Estimates, from a fitted model

# ML-estimated thermal conductivity [W/mK]; ML-estimated formation enthalpy [eV/atom]
AlO6Y3: 4.77 -3.84
CdBr (F-43m): 1.18 -0.78
Ba3V2O18P4: 2.00 -2.84
Be2O7TiY2: 3.44 -3.52
TlPS2: 1.13 -0.33
cesium yttrium oxide CsYO2: 2.41 -2.98
Zn0.9Mn0.1Te: 3.98 -0.57
potassium dysprosium selenide KDySe2: 2.72 -1.99
rubidium bismuth zirconium telluride RbBiZrTe4 (Imma, No. 74): 0.55 -0.79
potassium barium phosphide KBaP: 1.22 -0.88
Hg3S2PtSe3: 0.68 -0.27
sodium tin selenide Na3Sn2Se2 (R-3m, No. 166): 3.85 -0.75
zinc aluminum chromium oxide ZnAl1.97Cr0.03O4: 10.5 -3.06
WO2.41F0.59: 11.6 -2.27
thallium tin selenide Tl8SnSe6: 0.318 -0.39
AgBa2ICl4: 0.459 -2.22
Zr0.8Ba0.2As1.58Se0.39 (P4/nmm): 4.00 -1.10
SrMnCl4: 1.20 -2.17
Tb3InFeS7: 1.16 -1.71
YCoSb: 2.45 -0.76
Sm3Pd3S10F (P21/c): 1.91 -1.35
Ag3SnAs7: 0.96 -0.02
WCdSeBr2: 1.01 -0.66
yttrium cadmium gallium telluride YCd2GaTe5: 0.78 -0.78